A fitted model's guesses for materials that may not exist (not calculations)

When a MgS/Al₀.₂₅Ga₀.₇₅As₀.₃₁₂₅Sb₀.₆₈₇₅ heterostructure, strained to In₀.₇₅Al₀.₂₅As (001) is calculated with ML-HSE06 + spin-orbit coupling (remark: this method failed a lab check), the ΔE_c (second layer relative to the first layer) is -0.3 eV.
When C₃Te glass (density 2.440 g/cm³) is calculated with ML-r²SCAN+rVV10 (remark: a learned potential made the glass), the E-modulus is 145 GPa.
When Y₄NiZn₃ in #25 is calculated with ML-DFT-r2SCAN, the incompressibility is 65 GPa.
We ran ML-DFT-r2SCAN on ZnCdSiGeAs₄ in #146 and found that its optical dielectric constant calculated with r2SCAN is 13.
We ran ML-r²SCAN and r²SCAN+rVV10 on Al₂SiTe in #12 and found that its optical permittivity ε_opt is 9.
We ran ML-r²SCAN+rVV10 on the Fe(110)–Mo₂N(100) interface (remark: this method failed a lab check) and found that its ideal work of separation (W_sep) is 4.0 J m-2.
We ran ML-r²SCAN+rVV10 on Al₁₇.₄Si₉.₄Zr₉.₄O₆₃.₈ glass (remark: a learned potential made the glass) and found that its E-modulus is 117 GPa.
We ran ML-DFT-r2SCAN on V_Mg× in DyHo₂Mg₂InPd₃ in #62 (Mg-rich chemical potentials) and found that its formation energy E_f is 1.7 eV.
When RaMg₈Zn₇Te₁₆ in #174 is calculated with ML-DFT-HSE06, the predicted band-gap energy is 2.5 eV.
When Cs₂Mg₂Zn₃F₁₂ in #121 is calculated with ML-DFT-r2SCAN, the optical dielectric constant calculated with r2SCAN is 2.3.
When Sn₂₇.₈₅Zr₅.₀₃Zn₀.₆₇O₆₆.₄₄ glass is calculated with ML-r²SCAN+rVV10 (remark: a learned potential made the glass), the dens. is 6.4 g/cm³.
When a dilute Ga dopant in Sn in #141 is calculated with ML-DFT-r2SCAN, the heat of solution ΔH_sol from the pure element is 0.3 eV.
We ran ML-DFT-r2SCAN on Zr₇Pa₄Cd in #71 and found that its shear modulus μ is 39 GPa.
We ran ML-DFT-r2SCAN on Zr15PO32 in P1 and found that its incompressibility is 187 GPa.
When YCuGe in Pnma is calculated with ML-DFT-r2SCAN, the plasma frequency is 2.1 eV.
When BaBeSbH in #129 is calculated with ML-DFT-r2SCAN, the predicted band-gap energy is 0.6 eV.